# Neural-network predictions for possibly hypothetical materials (not first-principles results)

We ran ML-r2SCAN meta-GGA on Hf4VC5 (hafnium vanadium carbide) [C2/m] and found that its formation energy from the elements is -0.89 eV/atom. When Sb2PNF20 [P4/n] is calculated with ML-optB86b-vdW, the estimated bandgap is 3.62 eV. We ran ML-r2SCAN with HSE06 band edges on Cl at the Se position in Ga5P3Se3 [Pmm2] (in the growth that favours it most) (remark: further charges may be stable) and found that its defect formation energy with E_F halfway between the VBM and CBM is 0.66 eV. When MgCd5As2Cl6 [P-3m1] is calculated with ML-r2SCAN+rVV10, the effective mass of holes is 3.8 m_0. When a (120)-oriented SbAsSeS2 surface [Pnma] is calculated with ML-r2SCAN meta-GGA, the specific surface energy is 0.14 J/m2. When Zn–Si–O glass (27.7 at.% Zn, 14.9 at.% Si and 57.4 at.% O) is calculated with ML-r2SCAN+rVV10 (remark: a learned potential made the glass), the modulus of elasticity in tension is 80 GPa. We ran ML-HSE06 hybrid DFT on Cs3YGe2I6Cl4 [P-1] and found that its estimated bandgap is 2.88 eV. When the As2Te3(001) (C2/m)/Gd2O3(110) (Ia-3) heterojunction is calculated with ML-r2SCAN+rVV10 with HSE06 band edges (remark: 4f levels left out), the valence band offset (As2Te3 relative to Gd2O3) is 2.45 eV.